Estimates, from a fitted model

# ML-estimated energy gap [electron volts]; ML-estimated heat of formation [eV atom⁻¹]; ML-estimated high-frequency dielectric constant; ML-estimated volume per atom [Å³]; ML-estimated polycrystalline bulk modulus [GPa]
Zn2In3Cu3S8 (F-43m), 1.8, -0.71, 6.6, 20.8, 68
HfSeO, 2.5, -2.68, 6.9, 16.52, 129
Ba2CaTe3, 3.2, -1.97, 5.6, 38.8, 34.3
Rb0.8Na0.2AlSiO4, 7.1, -3.13, 2.33, 14.80, 53
Al0.3In0.7As, 1.1, -0.38, 10.4, 26.1, 64
K1.6Na0.4CdSe2O6, 4.7, -1.47, 3.01, 16.03, 38.9
PbSb0.96Nb0.04O2Br, 2.7, -1.33, 5.7, 20.2, 43.3
Al0.91In1.09Se3, 2.3, -0.87, 6.0, 26.8, 33.8
BeZn(GeN2)2, 3.9, -0.60, 4.88, 10.27, 199
Mg0.1Mn0.9SiN2, 3.7, -1.06, 4.98, 10.96, 183
PAu3Se5Br2, 1.6, -0.12, 7.5, 26.6, 21.3
K2SeI6, 1.3, -0.69, 6.1, 39.9, 14.0
BaBiO2Br, 3.5, -2.12, 4.08, 22.8, 40.0
Sn0.11O0.28Pb0.72Se0.89, 0.8, -0.60, 11.9, 26.2, 38.2
Pb0.74Sn0.26Te, 0.11, -0.35, 36.7, 32.8, 40.7
KSnAsS4.94Se0.06, 2.1, -0.59, 5.2, 26.2, 19.1
Cs2AgBi0.12Sb0.88Br6, 2.1, -1.23, 4.98, 35.8, 22.9
Hf2Zr4TlInSe14, 0.9, -1.33, 8.4, 26.3, 36.0
Y3S4Br, 3.0, -2.36, 5.3, 24.8, 53
BaLa2HgS5, 2.4, -2.00, 6.3, 25.8, 55
Ir0.01Mo0.99Ge3O7, 2.7, -1.87, 3.68, 13.04, 57
Te0.8S0.2, 0.67, 0.00, 18.0, 31.2, 19.8
Ni0.99Nb0.01O, 3.8, -1.27, 5.3, 9.12, 189
Cs2Se0.05Te0.95Cl6, 2.8, -1.45, 3.56, 31.4, 13.4